KNpSbRuO$_8$ (space group Aea2, #41)
functional: ML-HSE06
estimated VBM–CBM gap: 2.3 eV

Cr$_3$Ga/Si (001) Schottky contact
functional: ML-r2SCAN
interfacial energy: 1.3 J/m²

In$_2$TeSe$_4$(100) slab (space group I4/m, #87), from the bulk band edges
functional: ML-HSE06
ionization potential: 6.6 eV

Pt$_2$InGe(110) slab (space group Fm$\bar{3}$m, #225)
functional: ML-RPBE
E$_{ads}$(O) from RPBE: 1.1 eV

K3Sn2BTe3S4 (space group P-1)
functional: ML-HSE06
estimated VBM–CBM gap: 2.2 eV

LiSi$_3$B(100) slab (space group Pnma, #62)
functional: ML-r2SCAN
E$_{surf}$: 1.2 J/m²

a-Ta$_{93}$H$_7$ (2.226 g/cm3)
functional: ML-r²SCAN+rVV10
remark: a learned potential made the glass
Young's modulus: 148 GPa

B$_{10}$O$_9$N$_4$ (space group P$\bar{6}$2m, #189)
functional: ML-HSE06
estimated VBM–CBM gap: 6.2 eV